At the ML-r2SCAN level, La₆Si₃Sn₆Mo₃Pt₁₄ [P1̄] shows a ħω_p (intraband, unscreened) of 2.2 eV. At the ML-r2SCAN level, La2Tb3Zn10Co5 [Cmcm] shows a ħω_p (intraband, unscreened) of 2.2 eV. At the ML-r2SCAN level, Pt₃CaBa₄ [Pmmm] shows a ħω_p (intraband, unscreened) of 2.3 eV. At the ML-r2SCAN level, Pt₅PaSi [P4/mmm] shows a ħω_p (intraband, unscreened) of 3.5 eV.